Machine-learning estimates, not calculations

formula  space group  system  theory  remark  result
baddeleyite-type HfO2  -  one Cu atom in an interstitial position as a nearest neighbour of N at an interstitial site  ML-predicted HSE06  -  binding energy (positive if they attract) (Fermi level at the host's own trapped hole's level) -1.42 eV
corundum (Al$_{2}$O$_{3}$)  -  interstitial Li atom paired with an interstitial vanadium atom  ML-predicted DFT-HSE06  shallow levels aren't counted  (0/+1) level relative to the valence band maximum 6.48 eV
3C-SiC  F-43m  substitutional germanium on the carbon sublattice next to a nickel atom at an interstitial site  ML-predicted HSE06  shallow levels aren't counted  ε(+2/+1) referenced to the valence band edge 0.4 eV
monoclinic ZrO2  -  nearest-neighbor pair of a Mo atom occupying a Zr site and F on the O site  surrogate HSE06  shallow levels aren't counted  thermodynamic charge transition level (+2/+1) from the valence band 3 eV
α-quartz SiO2  -  extra, interstitial Be atom beside Be substituting for Si  estimated HSE06  shallow levels aren't counted  ε(-1/-2) referenced to the valence band edge 6.82 eV
wurtzite GaN  -  Al on Ga's site next to La on Ga's site  ML-HSE06  -  binding energy for all-neutral constituents 0.07 eV
beta-Ga2O3  -  In_Ga substitution paired with a F_i interstitial  ML-HSE06  -  complex binding energy for total charge +1 0.04 eV